Pm-3m VTc(100) on P-4m2 AlGaAs2(100) [zincblende (110)] | ML-r2SCAN+rVV10 with HSE06 band edges (remark: this method failed a lab check) | n-type barrier height: 1.0 eV
amorphous B$_{17}$C$_{13}$Fe$_{62}$Ni$_8$ | ML-r2SCAN (remark: a learned potential made the glass) | dens.: 7.3 g/cc